# Predictions of a model fitted to DFT for known or invented materials

Crystal	Functional	Electron barrier [eV]
Ta(110) bonded to LiGaO2(010)	ML-r2SCAN+rVV10 with HSE06 band edges	0.88
TiAl(101) on KBr(001) (rock salt structure)	ML-r2SCAN+rVV10 with HSE06 band edges	1.58